Machine-learning estimates for real and hypothetical materials

ML-r2SCAN run on CsNbO3 [P2_1/c, no. 14], (001) face, from the bulk band edges finished: VBM depth below vacuum = 5.4 eV
ML-r2SCAN+U run on Mn3V4In4F24 [P-1, no. 2], (11-2) face, from the bulk band edges finished: VBM depth below vacuum = 5.3 eV